Estimates, from a fitted model

# ML-estimated band gap [electron volts]; ML-estimated volume per atom [Å³ per atom]; ML-estimated Debye temperature Θ_D [K]; ML-estimated formation enthalpy [eV per atom]
Sr2Mg(GaO3)2, 4.95, 13.29, 433, -2.79
CBr3F, 4.51, 27.4, 130, -0.43
Al0.84Ga0.16N, 5.43, 10.60, 859, -1.50
Bi1.37Sb0.63YO4Cl, 2.18, 16.35, 306, -2.19
Ag2P3Br, 1.72, 21.7, 219, -0.22
SiTeS, 2.27, 29.0, 165, -0.48
Cs2MgGeO4, 5.25, 18.71, 278, -2.31
LaSO4Cl, 7.02, 15.53, 352, -2.56
Cs0.9Tl0.1GaI3, 2.11, 44.1, 100, -1.06
FSeSr, 1.96, 21.4, 273, -2.88
cubic CsNaMoO4 (F-43m, #216), 4.39, 19.25, 239, -2.21
KTl2PS4, 2.67, 26.9, 151, -0.68
TbSeBr, 2.79, 30.4, 176, -2.14
TlHo0.4Y0.6S2, 2.03, 25.7, 219, -1.67
PPtC3I2F9, 2.76, 19.50, 139, -1.42
Hg0.99N0.01I, 2.25, 35.6, 93.0, -0.30